Estimates, from a fitted model

# ML-estimated bulk modulus [GPa]; ML-estimated volume per atom [Å³]
CaMgFe4 = 86 15.9
Cu3Co2O6 = 169 9.9
SrTbFe2O5 = 134 12.5
TiC0.864Sn0.036 = 219 11.1
Cu0.4Ag0.6AlTe2 = 48.4 28
thulium phosphide = 99 22
Co1.71Zn0.29O = 171 10.5
HfPd4P2 = 172 14.9
Na3FeO2 = 47.0 16.0
ScClO = 42.5 17.9
Si0.52Ge0.48 = 86 21
Ag0.1Pd0.9Te2 = 63 24
Au0.4Co0.6 = 165 13.6
Sm4Fe3O8 = 130 13.1
CrRuO4 = 225 10.1
BaMn2Al9 = 73 18.3
Pr0.8La0.2 = 29.2 35
Rh(RuH3)4 = 121 7.0
Gd0.3Tm0.7 (P63/mmc, #194) = 43.1 31
Ti2.85Cr0.15Al1.1C1.8 = 159 13.0
LaRh (Pm-3m, #221) = 80 23
FV = 85 12.0
SrMn3W4O19 = 86 13.2
BeTe0.92Cl0.08 (F-43m, #216) = 61 22